# Neural-network predictions for real and hypothetical materials (not first-principles results)

At the ML-r²SCAN+rVV10 level, PtTe/1L α-In2Se3 (tetrahedral In down) shows an unrelaxed work of separation W_sep of 0.30 J/m2. According to ML-r²SCAN+rVV10, Pb(111)/1L Sb2Te3 has an unrelaxed work of separation W_sep of 0.45 J/m2. At the ML-r²SCAN+rVV10 level, NbN(100)/1L InSe shows an unrelaxed work of separation W_sep of 1.52 J/m2. According to ML-r²SCAN+rVV10, Pd(110)/1L PtTe2 has an unrelaxed work of separation W_sep of 2.11 J/m2. At the ML-r²SCAN+rVV10 level, Mo(110)/1L PdSe2 shows an unrelaxed work of separation W_sep of 4.63 J/m2. At the ML-r²SCAN+rVV10 level, monolayer ZrS3 on Au(100) shows an unrelaxed work of separation W_sep of 0.63 J/m2. According to ML-r²SCAN+rVV10, TaC(100)/1L BiOCl has an unrelaxed work of separation W_sep of 0.48 J/m2. At the ML-r²SCAN+rVV10 level, Rh(100)/1L phosphorene shows an unrelaxed work of separation W_sep of 4.76 J/m2. According to ML-r²SCAN+rVV10, NbN(100)/1L SnS has an unrelaxed work of separation W_sep of 1.60 J/m2. At the ML-r²SCAN+rVV10 level, Ti2CCl2/1L WSSe (S side down) shows an unrelaxed work of separation W_sep of 0.29 J/m2. At the ML-r²SCAN+rVV10 level, Ni(111)/1L BiOBr shows an unrelaxed work of separation W_sep of 0.53 J/m2. According to ML-r²SCAN+rVV10, IrTe2/1L PdSe2 has an unrelaxed work of separation W_sep of 0.33 J/m2. According to ML-r²SCAN+rVV10, Co(10-10)/1L Bi2Se3 has an unrelaxed work of separation W_sep of 3.24 J/m2. According to ML-r²SCAN+rVV10, IrTe2/1L Bi2Se3 has an unrelaxed work of separation W_sep of 0.29 J/m2. According to ML-r²SCAN+rVV10, CoSi2(111)/1L MoSe2 has an unrelaxed work of separation W_sep of 0.40 J/m2. At the ML-r²SCAN+rVV10 level, NiTe2/1L PdSe2 shows an unrelaxed work of separation W_sep of 0.32 J/m2. According to ML-r²SCAN+rVV10, monolayer α-In2Se3 (tetrahedral In down) on As(0001) has an unrelaxed work of separation W_sep of 0.23 J/m2. According to ML-r²SCAN+rVV10, monolayer WS2 on graphite has an unrelaxed work of separation W_sep of 0.34 J/m2. At the ML-r²SCAN+rVV10 level, CuZn(110)/1L BiOBr shows an unrelaxed work of separation W_sep of 0.31 J/m2. According to ML-r²SCAN+rVV10, TiC(100)/1L Sb2Te3 has an unrelaxed work of separation W_sep of 0.48 J/m2. According to ML-r²SCAN+rVV10, monolayer MoSi2N4 on TiC(100) has an unrelaxed work of separation W_sep of 0.39 J/m2. At the ML-r²SCAN+rVV10 level, monolayer ZrSe2 on Au(111) shows an unrelaxed work of separation W_sep of 0.65 J/m2. According to ML-r²SCAN+rVV10, Zr(0001)/1L PtS2 has an unrelaxed work of separation W_sep of 5.17 J/m2. At the ML-r²SCAN+rVV10 level, monolayer Sb2Te3 on V(110) shows an unrelaxed work of separation W_sep of 3.90 J/m2. According to ML-r²SCAN+rVV10, monolayer GaTe on Cd(0001) has an unrelaxed work of separation W_sep of 0.35 J/m2. At the ML-r²SCAN+rVV10 level, HfN(100)/1L GaS shows an unrelaxed work of separation W_sep of 1.91 J/m2. At the ML-r²SCAN+rVV10 level, Pd(100)/1L α-In2Se3 (octahedral In down) shows an unrelaxed work of separation W_sep of 2.12 J/m2. At the ML-r²SCAN+rVV10 level, As(0001)/1L BiOI shows an unrelaxed work of separation W_sep of 0.23 J/m2. At the ML-r²SCAN+rVV10 level, Ir(110)/1L PtS2 shows an unrelaxed work of separation W_sep of 2.30 J/m2. At the ML-r²SCAN+rVV10 level, Sb(0001)/1L WS2 shows an unrelaxed work of separation W_sep of 0.25 J/m2. According to ML-r²SCAN+rVV10, Pd(110)/1L h-BN has an unrelaxed work of separation W_sep of 0.74 J/m2. According to ML-r²SCAN+rVV10, In(001)/1L PbI2 has an unrelaxed work of separation W_sep of 0.24 J/m2.